Approximate values: calculated results with some random noise added.

We consider Ga on Si's site next to interstitial Na in α-quartz SiO2 (P3221) (remark: the host may rearrange around Ga_Si–Na_i(-2); Ga_Si–Na_i(-2) may not be converged; some electrons of Ga_Si–Na_i(-2) may be the host's own), for which the approximate DFT (r2SCAN) (0/2−) defect level above the top of the valence band is about 5.86 eV.
For the work of separation per unit area for Pnma Ca2SiO4(010) on R-3 CaPtF6(01-12), the approximate r²SCAN+rVV10 value is about 1.2 J m⁻².
According to approximate r²SCAN+rVV10 with HSE06 band edges, the valence band offset ΔEv (positive if lower in P2O5) for tetragonal BaTiO3(110)/orthorhombic P2O5(100) equals about 1.79 eV.
In the approximate DFT (r2SCAN) description of vanadium-doped Mo at 500 K, the minimum segregation energy is about -0.02 eV.
If approximate DFT (r2SCAN) is used for a 2× Cu Σ5(310) grain-boundary supercell with S inserted interstitially at site 1, the resulting per-defect segregation energy is about -0.70 eV.
Applied to HfO2 with a Fe overlayer (remark: a learned potential made the glass), approximate DFT (r2SCAN) gives the unrelaxed work of adhesion as about 2.9 J m⁻².
In this work, the change in n-type Schottky barrier height for S in a void of the film (site 3, with 1 Hf and 5 Si as neighbours) at a contact of amorphous Hf0.50Si0.50 on Si, sample 4 at the approximate r²SCAN (Ansatz, on VASP's structure, k points: 4, spin orbit: False) level is about -0.03 eV.
Next is a substitutional N impurity at the O site paired with a substitutional N impurity at the O site in ferroelectric orthorhombic hafnium oxide (remark: N_O–N_O(+4) may not be converged), where approximate hybrid DFT (HSE06) puts the complex binding energy (N_O (q = +2) + N_O (q = +2) -> (N_O–N_O) (q = +4), positive means attraction) at about 3.10 eV.
If approximate DFT (r2SCAN) is used for lead replacing germanium or silicon at the interface between the Ge layer and the Si0.25Ge0.75(001) substrate (areal density 1.59 × 10¹⁴ cm⁻²) (remark: the alloy is an ordered stand-in), the resulting band offset shift (Ge − Si0.25Ge0.75) is about 0.03 eV.
Note that the approximate r²SCAN (VASP, relaxed) change in n-type Schottky barrier height for S for Si in plane 1 (site 2, with 2 Ti and 3 Si as neighbours) at a contact of amorphous Ti0.50Si0.50 on Si, sample 6 is about 0.0 eV.
The entry for a substitutional La impurity at the Hf site paired with a substitutional Y impurity at the Zr site in ordered Hf0.5Zr0.5O2 (Pc, atomically ordered alloy) (remark: the host may rearrange around La_Hf–Y_Zr(+1)) records the approximate DFT (r2SCAN) (+/0) defect level above the top of the valence band as about -0.1 eV.
